Estimates for ideal, clean interfaces

## P-1 HfZrO4(001) [baddeleyite (001)] on R-3c Ga2O3(01-12)
ML-r²SCAN+rVV10 results
interfacial work of separation: 2.56 J/m^2

## P6/mmm SrPd5(10-10) on P-6m2 WN(0001)
ML-r²SCAN+rVV10 results
interfacial work of separation: 4.41 J/m^2

## MgO(100)/cubic CuI(110) junction
ML-r²SCAN+rVV10 results
interfacial work of separation: 0.24 J/m^2

## Pnma ZrGe(001) on P-3m1 Pr2O2Se(0001)
ML-r²SCAN+rVV10 results
remark: this method failed a lab check: work of separation
interfacial work of separation: 1.57 J/m^2

## R-3c LaCuO3(11-20) on Immm Na2PtO2(001)
ML-r²SCAN+rVV10 results
remark: this method failed a lab check: work of separation
interfacial work of separation: 1.23 J/m^2

## Cu<sub>3</sub>Ge(001)/LaPd<sub>3</sub>(100) junction
ML-r²SCAN+rVV10 results
interfacial work of separation: 2.9 J/m^2

## Fm-3m Ni(100) on Fd-3m ScNi2(100)
ML-r²SCAN+rVV10 results
interfacial work of separation: 4.7 J/m^2

## Y<sub>5</sub>Ge<sub>3</sub>(10-10)/KSnAs(10-10) junction
ML-r²SCAN+rVV10 results
remark: this method failed a lab check: work of separation
interfacial work of separation: 1.65 J/m^2

## V(111)/LiI(111) junction
ML-r²SCAN+rVV10 results
remark: this method failed a lab check: work of separation
interfacial work of separation: 1.09 J/m^2

## Fd-3m Ge(100) on P63mc InN(10-10)
ML-r²SCAN+rVV10 results
interfacial work of separation: 1.64 J/m^2

## P63/mmc Mg(0001) on Fm-3m Ag(100)
ML-r²SCAN+rVV10 results
interfacial work of separation: 1.94 J/m^2

## Dy(10-11)/PtAl(100) junction
ML-r²SCAN+rVV10 results
interfacial work of separation: 3.19 J/m^2

## LiGaO<sub>2</sub>(010) (β-NaFeO2 structure) covered by Pt(001)
ML-r²SCAN+rVV10 results
remark: this method failed a lab check: a work of adhesion's change between two substrates
interfacial work of separation: 1.69 J/m^2

## CuAl<sub>2</sub>(101)/TiIr<sub>3</sub>(100) junction
ML-r²SCAN+rVV10 results
interfacial work of separation: 5.07 J/m^2

## TmTl(111)/TiGe<sub>2</sub>(010) junction
ML-r²SCAN+rVV10 results
interfacial work of separation: 2.67 J/m^2

## IrO<sub>2</sub>(100)/RuO<sub>2</sub>(101) junction
ML-r²SCAN+rVV10 results
interfacial work of separation: 3.29 J/m^2

## TbHg(110)/Lu(10-10) junction
ML-r²SCAN+rVV10 results
interfacial work of separation: 2.39 J/m^2

## Pt<sub>3</sub>Te<sub>4</sub>(0001)/LaOCl(001) junction
ML-r²SCAN+rVV10 results
remark: this method failed a lab check: work of separation
interfacial work of separation: 0.23 J/m^2

## Fd-3m ZrW2(110) on Fm-3m Pt(111)
ML-r²SCAN+rVV10 results
interfacial work of separation: 6.19 J/m^2

## Pnma NiSi(111) on Pm-3m RbCaF3(100)
ML-r²SCAN+rVV10 results
remark: this method failed a lab check: work of separation
interfacial work of separation: 0.85 J/m^2

## P63/mmc Pt2Si3(0001) on P63/mmc Al5C3N(0001)
ML-r²SCAN+rVV10 results
remark: this method failed a lab check: work of separation
interfacial work of separation: 1.61 J/m^2

## Nb<sub>5</sub>N<sub>6</sub>(10-10)/Nb<sub>5</sub>Si<sub>3</sub>(100) junction
ML-r²SCAN+rVV10 results
interfacial work of separation: 4.4 J/m^2

## Pd(110)/RbSmO<sub>2</sub>(0001) junction
ML-r²SCAN+rVV10 results
remark: this method failed a lab check: work of separation
interfacial work of separation: 0.71 J/m^2

## I4/mmm TiAl3(101) on Fm-3m Ag(111)
ML-r²SCAN+rVV10 results
interfacial work of separation: 2.51 J/m^2

## LaNi<sub>2</sub>(111)/PdGe(101) junction
ML-r²SCAN+rVV10 results
interfacial work of separation: 2.64 J/m^2

## P63/mmc Ti(10-10) on P21/c Pt5Se4(001)
ML-r²SCAN+rVV10 results
interfacial work of separation: 3.65 J/m^2

## Fd-3m LaPt2(111) on P63/mmc La(0001)
ML-r²SCAN+rVV10 results
interfacial work of separation: 2.56 J/m^2

## PtSn<sub>2</sub>(110)/SiC<sub>2</sub>N<sub>4</sub>(100) junction
ML-r²SCAN+rVV10 results
remark: this method failed a lab check: work of separation
interfacial work of separation: 0.59 J/m^2

## Ag(110)/α-W(100) junction
ML-r²SCAN+rVV10 results
interfacial work of separation: 3.13 J/m^2

## cubic CuI(110)/InAs(100) junction
ML-r²SCAN+rVV10 results
interfacial work of separation: 0.25 J/m^2

## I4/mcm TiSb2(112) on P6/mmm FeSn(0001)
ML-r²SCAN+rVV10 results
interfacial work of separation: 2.52 J/m^2

## Pt(111)/Ag<sub>2</sub>BaS<sub>2</sub>(0001) junction
ML-r²SCAN+rVV10 results
remark: this method failed a lab check: work of separation
interfacial work of separation: 1.59 J/m^2